Neural-network predictions:

Crystal	Space group	Functional	Refractive index at 589 nm (along c)
Y₂Sc₂MoI₁₅O₆	C2/m	ML-r2SCAN+rVV10 shifted to the HSE06 gap	2.53